Surrogate-model predictions

CaBr2(010) grown on GaP(110); ML-estimated r2SCAN+rVV10; ideal work of separation (W_sep) 0.33 J m-2
ZrSiO4(110) grown on LuPO4(110); ML-estimated r2SCAN+rVV10; ideal work of separation (W_sep) 1.26 J m-2
Ba2TiO4(001) grown on Cu3PSe4(010); ML-estimated r2SCAN+rVV10; ideal work of separation (W_sep) 0.69 J m-2
LaPb3(111) grown on YGe3(001); ML-estimated r2SCAN+rVV10; ideal work of separation (W_sep) 1.4 J m-2
Cs2HgO2(001) grown on cubic HfO2(111); ML-estimated r2SCAN+rVV10; ideal work of separation (W_sep) 0.32 J m-2
ZrSi2(021) grown on PbF2(111); ML-estimated r2SCAN+rVV10 (remark: this method failed a lab check: work of separation); ideal work of separation (W_sep) 0.84 J m-2
Pd7Se4(010) grown on PbSb2O6(10-11); ML-estimated r2SCAN+rVV10 (remark: this method failed a lab check: work of separation); ideal work of separation (W_sep) 1.06 J m-2
Ti2GaC(0001) grown on Ti5Se4(110); ML-estimated r2SCAN+rVV10; ideal work of separation (W_sep) 2.59 J m-2
Hf3Ge2(100) grown on CaZnF4(001); ML-estimated r2SCAN+rVV10 (remark: this method failed a lab check: work of separation); ideal work of separation (W_sep) 1.91 J m-2
MgAg(100) grown on Tb(10-11); ML-estimated r2SCAN+rVV10; ideal work of separation (W_sep) 2.33 J m-2
cubic GeTe(110) grown on PtP2(110); ML-estimated r2SCAN+rVV10; ideal work of separation (W_sep) 1.75 J m-2
Pm-3m Rb3AuO(110) on Pnma YAlO3(001); ML-estimated r2SCAN+rVV10; ideal work of separation (W_sep) 0.44 J m-2